Estimates from a network trained on simulations (not simulated directly)

With ML-HSE06, we obtain for ordered Sn₀.₂₅Ge₀.₇₅S in R3, no. 146 a static εr of 15.